Estimates from a network trained on simulations (not calculations):

With ML-DFT-r2SCAN, we obtain for LaPdRuSi$_2$ [I$\bar{4}$m2, No. 119] a product of electrical resistivity ρ and carrier mean free path λ of 16.1 ×10⁻¹⁶ Ω m².
With ML-DFT-r2SCAN, we obtain for Nb6V5Co2Mo9W12 [Imm2] a product of electrical resistivity ρ and carrier mean free path λ of 13.6 ×10⁻¹⁶ Ω m².
Calculations on In$_2$AuGa$_3$ [P3m1, No. 156] with ML-DFT-r2SCAN yield a product of electrical resistivity ρ and carrier mean free path λ of 10.9 ×10⁻¹⁶ Ω m².
With ML-DFT-r2SCAN, we obtain for PdGa$_6$ [P4/mmm, No. 123] a product of electrical resistivity ρ and carrier mean free path λ of 9.6 ×10⁻¹⁶ Ω m².
Calculations on MgCo$_2$Ga$_2$ [P4/mbm, No. 127] with ML-DFT-r2SCAN yield a product of electrical resistivity ρ and carrier mean free path λ of 38.2 ×10⁻¹⁶ Ω m².
With ML-r2SCAN+rVV10, we obtain for KEuP [Pnma, No. 62] a product of electrical resistivity ρ and carrier mean free path λ of 371 ×10⁻¹⁶ Ω m².
With ML-r2SCAN+rVV10, we obtain for LaAl$_5$As$_2$ [Pbam, No. 55] a product of electrical resistivity ρ and carrier mean free path λ of 20.2 ×10⁻¹⁶ Ω m².
Calculations on Mg$_2$Zr$_{12}$Zn$_3$In [Fmm2, No. 42] with ML-DFT-r2SCAN yield a product of electrical resistivity ρ and carrier mean free path λ of 22.2 ×10⁻¹⁶ Ω m².
Calculations on AuZr$_2$Se [Cmcm, No. 63] with ML-DFT-r2SCAN yield a product of electrical resistivity ρ and carrier mean free path λ of 20.3 ×10⁻¹⁶ Ω m².
With ML-DFT-r2SCAN, we obtain for Mg$_2$IrPd$_2$In$_5$ [P4/mbm, No. 127] a product of electrical resistivity ρ and carrier mean free path λ of 18.0 ×10⁻¹⁶ Ω m².
With ML-DFT-r2SCAN, we obtain for TiFeP [P$\bar{6}$2m, No. 189] a product of electrical resistivity ρ and carrier mean free path λ of 28.3 ×10⁻¹⁶ Ω m².
With ML-DFT-r2SCAN, we obtain for Pd$_2$PtAu$_6$ [C2/m, No. 12] a product of electrical resistivity ρ and carrier mean free path λ of 12.2 ×10⁻¹⁶ Ω m².
With ML-DFT-r2SCAN, we obtain for PdCuPtSn$_2$ [P1, No. 1] a product of electrical resistivity ρ and carrier mean free path λ of 16.4 ×10⁻¹⁶ Ω m².
With ML-DFT-r2SCAN, we obtain for La$_2$Rh$_3$ZnSn$_4$ [P$\bar{4}$m2, No. 115] a product of electrical resistivity ρ and carrier mean free path λ of 15.4 ×10⁻¹⁶ Ω m².
With ML-DFT-r2SCAN, we obtain for Mg$_3$TcNi$_6$Ge$_2$ [I4$_1$/amd, No. 141] a product of electrical resistivity ρ and carrier mean free path λ of 16.2 ×10⁻¹⁶ Ω m².
With ML-DFT-r2SCAN, we obtain for Sc$_2$CrSn$_2$S$_8$ [I4/mmm, No. 139] a product of electrical resistivity ρ and carrier mean free path λ of 81 ×10⁻¹⁶ Ω m².
With ML-DFT-r2SCAN, we obtain for NaPd$_2$(PO$_4$)$_2$ [Fddd, No. 70] a product of electrical resistivity ρ and carrier mean free path λ of 78 ×10⁻¹⁶ Ω m².
With ML-DFT-r2SCAN, we obtain for LaRuPd$_2$ [Pnma, No. 62] a product of electrical resistivity ρ and carrier mean free path λ of 23.1 ×10⁻¹⁶ Ω m².
Calculations on La$_4$Rh$_{12}$B$_3$As [Im$\bar{3}$m, No. 229] with ML-DFT-r2SCAN yield a product of electrical resistivity ρ and carrier mean free path λ of 17.4 ×10⁻¹⁶ Ω m².
Calculations on Y2Zr3Zn2 [R3m] with ML-DFT-r2SCAN yield a product of electrical resistivity ρ and carrier mean free path λ of 61.7 ×10⁻¹⁶ Ω m².
Calculations on Sc4Co3Rh [Pmmm] with ML-DFT-r2SCAN yield a product of electrical resistivity ρ and carrier mean free path λ of 22.8 ×10⁻¹⁶ Ω m².
With ML-DFT-r2SCAN, we obtain for La$_2$IrPtIn$_4$ [Amm2, No. 38] a product of electrical resistivity ρ and carrier mean free path λ of 19.9 ×10⁻¹⁶ Ω m².
Calculations on Y6InNi2Te3 [C2/m] with ML-r2SCAN+rVV10 yield a product of electrical resistivity ρ and carrier mean free path λ of 41.2 ×10⁻¹⁶ Ω m².
With ML-DFT-r2SCAN, we obtain for VMn$_2$As [Fm$\bar{3}$m, No. 225] a product of electrical resistivity ρ and carrier mean free path λ of 13.3 ×10⁻¹⁶ Ω m².
With ML-DFT-r2SCAN, we obtain for Ta$_3$Nb$_2$B$_6$ [Cmmm, No. 65] a product of electrical resistivity ρ and carrier mean free path λ of 13.0 ×10⁻¹⁶ Ω m².
Calculations on Sn$_8$Bi [I4/mmm, No. 139] with ML-DFT-r2SCAN yield a product of electrical resistivity ρ and carrier mean free path λ of 7.8 ×10⁻¹⁶ Ω m².
With ML-DFT-r2SCAN, we obtain for Hf$_3$Zr$_3$Pt$_8$ [Cm, No. 8] a product of electrical resistivity ρ and carrier mean free path λ of 25.3 ×10⁻¹⁶ Ω m².
Calculations on Zn$_6$GaAl$_{12}$ [R$\bar{3}$, No. 148] with ML-DFT-r2SCAN yield a product of electrical resistivity ρ and carrier mean free path λ of 8.0 ×10⁻¹⁶ Ω m².
With ML-DFT-r2SCAN, we obtain for Sr$_2$MgAl [P4/mmm, No. 123] a product of electrical resistivity ρ and carrier mean free path λ of 18.1 ×10⁻¹⁶ Ω m².
With ML-DFT-r2SCAN, we obtain for Y$_2$Rh$_3$PdGe$_4$ [P$\bar{4}$m2, No. 115] a product of electrical resistivity ρ and carrier mean free path λ of 14.9 ×10⁻¹⁶ Ω m².
With ML-DFT-r2SCAN, we obtain for EuCdSn [P6$_3$mc, No. 186] a product of electrical resistivity ρ and carrier mean free path λ of 109 ×10⁻¹⁶ Ω m².
Calculations on ScMn$_3$FeNi$_6$Pd$_3$ [P4/mmm, No. 123] with ML-DFT-r2SCAN yield a product of electrical resistivity ρ and carrier mean free path λ of 13.5 ×10⁻¹⁶ Ω m².